Estimated by a model fitted to DFT

- beta-Ga<sub>2</sub>O<sub>3</sub>, Ti-Sr pair (Ti<sub>Ga</sub>–Sr<sub>Ga</sub>): ML-estimated HSE association energy (positive = bound) for Fermi level at the host's own trapped hole's level 0.05 eV
- ZnTe, migration of the As<sub>Zn</sub>–V<sub>Zn</sub> pair, 1- charge state: ML-estimated r²SCAN migration barrier 1.67 eV
- Si, Li-Cu pair (Li<sub>i</sub>–Cu<sub>i</sub>): ML-estimated HSE association energy (positive = bound) for neutral defects 0.41 eV
- cubic BN, S-Hf pair (S<sub>N</sub>–Hf<sub>B</sub>): ML-HSE association energy (positive = bound) for Hf<sub>B</sub><sup>0</sup> + S<sub>N</sub><sup>1+</sup> ⇌ (Hf<sub>B</sub>–S<sub>N</sub>)<sup>1+</sup> 0.15 eV
- AlN, Ta-Sc pair (Ta<sub>Al</sub>–Sc<sub>Al</sub>): ML-estimated HSE (remark: shallow levels aren't counted) (1−/0) defect level above the top of the valence band 5.28 eV
- HfO<sub>2</sub> (Pca2<sub>1</sub>), Fe-In pair (Fe<sub>i</sub>–In<sub>Hf</sub>): ML-predicted HSE association energy (positive = bound) for neutral defects 3.42 eV
- ZnSe, W diffusing interstitially, 2+ charge state: ML-predicted r²SCAN migration barrier 1.05 eV
- beta-Si<sub>3</sub>N<sub>4</sub>, Li-P pair (Li<sub>i</sub>–P<sub>Si</sub>): ML-predicted HSE association energy (positive = bound) for Fermi energy at mid-gap -0.55 eV
- InP, Cr-Sc pair (Cr<sub>i</sub>–Sc<sub>In</sub>): surrogate HSE association energy (positive = bound) for Fermi energy at mid-gap 0.2 eV
- α-quartz SiO<sub>2</sub>, Na-C pair (Na<sub>i</sub>–C<sub>i</sub>): surrogate HSE association energy (positive = bound) for Fermi energy at mid-gap 0.48 eV
- zinc blende Si<sub>0.5</sub>Ge<sub>0.5</sub> (F-43m), vacancy-Ag pair (V<sub>Si</sub>–Ag<sub>Ge</sub>), an ordered alloy: estimated HSE association energy (positive = bound) for Ag<sub>Ge</sub><sup>1-</sup> + V<sub>Si</sub><sup>1-</sup> ⇌ (Ag<sub>Ge</sub>–V<sub>Si</sub>)<sup>2-</sup> 1.65 eV
- cubic Y<sub>2</sub>O<sub>3</sub>, Ta-Si pair (Ta<sub>Y</sub>–Si<sub>O</sub>): ML-estimated HSE association energy (positive = bound) for Fermi energy at mid-gap 1.18 eV
- rutile TiO<sub>2</sub>, Ge-F pair (Ge<sub>Ti</sub>–F<sub>O</sub>): ML-predicted HSE association energy (positive = bound) for Fermi level at the host's own trapped hole's level -0.03 eV
- 2H-MoS2 (P63/mmc), Sn on Mo's site next to a vacancy of S: ML-HSE (remark: shallow levels aren't counted) (2−/1−) defect level above the top of the valence band 0.77 eV
- InGaZnO4 (P2/m), As on Zn's site next to W on In's site, an ordered alloy: estimated HSE (remark: shallow levels aren't counted) (3+/4+) defect level above the top of the valence band 1.75 eV
- ordered Hf<sub>0.5</sub>Zr<sub>0.5</sub>O<sub>2</sub> (Pc), O-Fe pair (O<sub>i</sub>–Fe<sub>i</sub>), an ordered alloy: estimated HSE (remark: shallow levels aren't counted) (2−/1−) defect level above the top of the valence band 3.92 eV